Calculated results with some random noise added

* Cu, interstitial O atom, fcc: approximate r2SCAN migration barrier (in all three dimensions) 0.05 eV
* diamond, interstitial H atom as a nearest neighbour of one Mg atom in place of a host C atom: approximate HSE06 complex binding energy for total charge 0 3.17 eV
* cubic BAs (F-43m), V_As-V_B complex: approximate HSE06 (remark: v_As–v_B can rearrange into a lower defect; v_As(0) can rearrange into a lower defect) binding energy for all-neutral constituents 2.39 eV
* alpha-GaN, aluminum atom occupying a gallium site paired with a missing gallium atom: approximate HSE06 E(+1/0) − E_VBM 0.86 eV
* Hf0.5Zr0.5O2 in hafnia's polar orthorhombic form, with Hf and Zr in alternate (001) planes, Ga_Hf-Y_Hf complex: approximate HSE06 (remark: the host may rearrange around Ga_Hf–Y_Hf(0)) binding energy, neutral complex from neutral partners 0.59 eV
* tetragonal SrTiO3, Nb occupying one Ti site as a nearest neighbour of F on the O sublattice: approximate HSE06 (remark: sensitive to the host's soft mode; the perfect host can distort, which the reference lacks) binding energy (positive if they attract) (Fermi level at mid-gap) -0.64 eV
* monoclinic HfO2, Si replacing a Hf atom beside a Lu atom occupying a Hf site: approximate HSE06 (remark: the host may rearrange around Lu_Hf–Si_Hf(+1)) transition level for +1/0 relative to the VBM -0.02 eV
* monoclinic ZrO2, Si on the Zr site beside a C atom occupying an O site: approximate HSE06 +4/+3 thermodynamic level (from VBM) 2.98 eV
* CaF2 (Fm-3m), substitutional oxygen on the fluorine sublattice: approximate HSE06 (remark: the host may rearrange around O_F(+1)) energy of the +1/0 transition above the valence band top 1.73 eV
* zinc-blende InP, N on P's site next to Sn on In's site: approximate HSE06 position of the +1/0 level above the VBM 1.18 eV
* β-Ga2O3, nearest-neighbor pair of a nitrogen atom occupying an oxygen site and substitutional lithium on the gallium sublattice: approximate HSE06 (+1/0) level measured from the valence band maximum 2.02 eV
* zinc-blende GaAs, nearest-neighbor pair of a missing As atom and substitutional O on the As sublattice: approximate HSE06 (remark: O_As–v_As(-2) can rearrange into a lower defect; the host may rearrange around O_As–v_As(-2); O_As–v_As can rearrange into a lower defect; the host may rearrange around O_As(-1); v_As can rearrange into a lower defect) binding energy (positive if they attract) (O_As(-1) + v_As(-1) → O_As–v_As(-2)) 0.35 eV